MgInSe2 [P3m1] was studied in ML-r2SCAN+rVV10 shifted to the HSE06 gap, where its n_∞ equals 2.57.
Within ML-r2SCAN shifted to the HSE06 gap, BaZrWO6 [P42nm] is found to have a n_∞ of 2.09.
Within ML-r2SCAN shifted to the HSE06 gap, Ba2Ti3Ta4O18 [Ima2] is found to have a n_∞ of 2.13.
YAlN2 [Pmc21] was studied in ML-r2SCAN shifted to the HSE06 gap, where its n_∞ equals 2.29.
C22H23BrN2O3 [P1] was studied in ML-r2SCAN+rVV10 shifted to the HSE06 gap, where its n_∞ equals 1.74.
Mg3Cr2O9 [P21/m] was studied in ML-r2SCAN shifted to the HSE06 gap, where its n_∞ equals 1.95.
Within ML-r2SCAN+U shifted to the HSE06 gap, SrMn3Sn4O12 [Im-3] is found to have a n_∞ of 1.98.
Within ML-r2SCAN+rVV10 shifted to the HSE06 gap, FrKH2 [P4/mmm] is found to have a n_∞ of 1.73.
Within ML-r2SCAN shifted to the HSE06 gap, Na5AuAs2 [R-3m] is found to have a n_∞ of 2.80.
RbY2AsS2 [P-3m1] was studied in ML-r2SCAN shifted to the HSE06 gap, where its n_∞ equals 2.51.
Ba2TiPuO6 [Fm-3m] was studied in ML-r2SCAN+U shifted to the HSE06 gap, where its n_∞ equals 2.15.
Ag2Tl3NpS6 [C2/m] was studied in ML-r2SCAN shifted to the HSE06 gap, where its n_∞ equals 3.47.
Within ML-r2SCAN+U+rVV10 shifted to the HSE06 gap, Dy6H20CoN2Se12 [P-1] is found to have a n_∞ of 2.24.
Within ML-r2SCAN shifted to the HSE06 gap, Gd2SiGeTe2S5 [P-1] is found to have a n_∞ of 2.70.
Within ML-r2SCAN+rVV10 shifted to the HSE06 gap, K6SmSbS6 [C2/m] is found to have a n_∞ of 2.11.
Within ML-r2SCAN+U shifted to the HSE06 gap, Li4CoCr3Te8 [P2/m] is found to have a n_∞ of 3.65.